Crystal	Symmetry	Theory	Minimum Drude plasma frequency over polarization directions [eV]
Mo1 N1 Ru6	Amm2, #38	ML-r²SCAN	4.26
Fe1 Ni2 Y1 Zn6	P6_3mc, #186	ML-r²SCAN	2.48
In3 Ni1 Pd7 Sb5	Pn-3m, #224	ML-r²SCAN	4.35
Co3 Pt4	I4/mmm, #139	ML-r²SCAN	5.12
LaY5Ni6Sn2	Pm	ML-r²SCAN	1.69
As1 Cu1 Rh6	Fmmm, #69	ML-r²SCAN	3.53
Fe1 Pa1 Si1	P4/nmm, #129	ML-r²SCAN	2.57
Co3 Ni1 Sn1	C2/m, #12	ML-r²SCAN	4.08
Ba2 Mg1 Zn6	C2/m, #12	ML-r²SCAN	3.26
SmNi2P2	P4/nmm	ML-r²SCAN	3.05
Bi1 Er1 Sm1 Te1	R3m, #160	ML-r²SCAN	3.83
Ag2 Au4 Ga8 La1 Zn5	P-6, #174	ML-r²SCAN	3.86
In2Al5	C2/m	ML-r²SCAN	9.16
La5Y4Te3P4N2	P-62m	ML-r²SCAN	1.29
Ga1 In4	I4/mmm, #139	ML-r²SCAN	8.98
Ba1 Ge1 Ni7 P3 Si1	I-4, #82	ML-r²SCAN	1.79
Pb3 Te1 Zr5	P6_3/mcm, #193	ML-r²SCAN	1.92
La1 Pd3 Zn9	C2/m, #12	ML-r²SCAN	3.87
La4 P1 Si1	P6_3cm, #185	ML-r²SCAN	1.36
Ca3 Ni4 P6 Pd2 Y3	Pmma, #51	ML-r²SCAN	1.07
In5 Mo2 Ni18 Pd5 Ti2	I-4m2, #119	ML-r²SCAN	1.67
YPd4Al5	P4/mmm	ML-r²SCAN	4.35
In2 Sc1 Sr1	Imma, #74	ML-r²SCAN	3.06
Au2 Mg3 Mo1 Sc3	P-62m, #189	ML-r²SCAN	2.39